Surrogate-model predictions

cubic ScPt₃(110)/orthorhombic LiC(011) | surrogate r2SCAN+rVV10 (remark: this method failed a lab check: work of separation) | work of separation: 2.28 J/m²
K(110) deposited on anatase-type TiO₂(101) | surrogate r2SCAN+rVV10 (remark: this method failed a lab check: a work of adhesion's change between two substrates) | work of separation: 1.05 J/m²
body-centered cubic Mo(110)/cubic Laves phase LuIr₂(110) | surrogate r2SCAN+rVV10 | work of separation: 4.8 J/m²
cubic TiRu(110)/B32 LiGa(111) | surrogate r2SCAN+rVV10 | work of separation: 2.59 J/m²
B2 YbIn(100)/hexagonal Pt₂Si₃(101̄0) | surrogate r2SCAN+rVV10 | work of separation: 2.51 J/m²
tetragonal CdSnP₂(100)/rhombohedral CuAlO₂(011̄2) | surrogate r2SCAN+rVV10 | work of separation: 0.57 J/m²
rhombohedral LaCuO₂(011̄2)/orthorhombic BaPdS₂(110) | surrogate r2SCAN+rVV10 | work of separation: 0.88 J/m²
Fd-3m YPt2(100) on Im-3m K(100) | surrogate r2SCAN+rVV10 | work of separation: 1.33 J/m²